Learned estimates of DFT results for known or invented materials (not simulated directly):

Crystal & Symmetry & System & Functional & Close anti-site pair energy [eV] \\
\hline
Cs$_{4}$KNaFe$_{2}$F$_{12}$ & R-3m, rhombohedral & cesium–potassium anti-site defect pair, charge: 0 & ML-r²SCAN+U & 1.2 \\
Rb3TaO4 & C2/c & Rb and Ta on each other's sites, charge: 0 & ML-r2SCAN & 4.2 \\
GaYN$_{2}$ & I-42d, tetragonal & yttrium–gallium anti-site defect pair, charge: 0 & ML-r2SCAN & 2.2 \\
C11H21NO7 & P21 & H and N on each other's sites, charge: 0 & ML-r2SCAN & 0.9 \\